# Properties predicted by machine learning for possibly hypothetical materials (not first-principles results)

orthorhombic Br11 Cl2 Cu1 Lu4(012) surface in Pnc2, No. 30 / ML-r2SCAN+rVV10 / E_surf: 0.3 J/m^2